# Machine-learning estimates for possibly hypothetical materials (not first-principles results)

EuHgPbS4 (space group Ama2, orthorhombic) was studied in ML-r2SCAN+rVV10, where its C13 equals 31 GPa. cubic YB12 (110) on top of hexagonal C (0001) was studied in ML-r2SCAN+rVV10, where its minimum atom–atom distance between film and substrate equals 3.06 angstrom.